Surrogate-model predictions

baddeleyite-type HfO2, silicon–lutetium complex (Si_O–Lu_Hf) / ML-predicted HSE06 (remark: shallow levels aren't counted) / transition level above valence band (-1/-2) 3.66 eV
BeO (space group P63mc), interstitial molybdenum (Mo_i) diffusion, wurtzite, neutral / ML-r²SCAN / migration barrier 1.92 eV
ordered Hf0.5Zr0.5O2 (space group Pc), lithium–fluorine complex (Li_i–F_O), an ordered alloy / ML-estimated HSE06 / binding energy (positive if they attract) (F_O(+1) + Li_i(-1) → F_O–Li_i(0)) 0.5 eV
Si (space group Fd-3m), W migration by the interstitial mechanism, diamond-cubic, charge +2 / ML-r²SCAN / migration barrier 1.81 eV
wurtzite AlN (space group P63mc), Si on N's site next to a vacancy of N / ML-estimated HSE06 (remark: shallow levels aren't counted) / transition level above valence band (+2/+1) 1.81 eV
sinoite (N2OSi2), vacancy–sodium complex (V_Si–Na_Si) / surrogate HSE06 (remark: shallow levels aren't counted) / transition level above valence band (+2/+1) 0.27 eV
monoclinic O2Zr (space group P21/c), tin–nitrogen complex (Sn_Zr–N_O) / surrogate HSE06 (remark: shallow levels aren't counted) / transition level below conduction band (+2/-1) 3.34 eV
wurtzite GaN (space group P63mc), La on Ga's site next to a vacancy of Ga / ML-HSE06 (remark: shallow levels aren't counted) / transition level above valence band (+1/0) 0.93 eV
corundum (Al2O3), nitrogen–calcium complex (N_i–Ca_Al) / ML-predicted HSE06 (remark: shallow levels aren't counted) / transition level above valence band (-1/-2) 4.28 eV
alpha-SnO (space group P4/nmm), Cu on Sn's site next to Ge on Sn's site / ML-estimated HSE06 / binding energy (positive if they attract) (Cu_Sn(0) + Ge_Sn(0) → Cu_Sn–Ge_Sn(0)) 0.14 eV
C (space group Fd-3m), I on C's site next to a vacancy of C / estimated HSE06 (remark: shallow levels aren't counted) / transition level above valence band (0/-1) 3.22 eV
AlLaO3 (space group R-3c), interstitial bismuth (Bi_i) diffusion, rhombohedral, -1 charge state / ML-HSE06 / migration barrier 1.12 eV
beta-Ga2O3 (space group C2/m), vacancy–manganese complex (V_Ga–Mn_Ga) / estimated HSE06 (remark: shallow levels aren't counted) / transition level above valence band (-3/-4) 3.99 eV
rutile SnO2 (space group P42/mnm), N on O's site next to interstitial Cu / ML-HSE06 (remark: shallow levels aren't counted) / transition level above valence band (+6/+4) 0.11 eV
tungstenite (S2W) (space group P63/mmc), lithium–titanium complex (Li_i–Ti_W) / ML-HSE06 / binding energy (positive if they attract) (between neutral defects) 1.92 eV
α-quartz SiO2 (space group P3221), P on Si's site next to interstitial Na / surrogate HSE06 (remark: shallow levels aren't counted) / transition level above valence band (+2/0) 4.39 eV